Rough figures, taken from calculations and perturbed at random

According to approximate HSE06, a silicon dopant on a hafnium site paired with an yttrium dopant on a hafnium site in monoclinic hafnium(IV) oxide (remark: the host may rearrange around Y_Hf(+1)) has a binding energy of the complex for (Si_Hf-Y_Hf)⁺² formed from Si_Hf⁺¹ + Y_Hf⁺¹ (isolated defects minus complex) of 0.57 eV.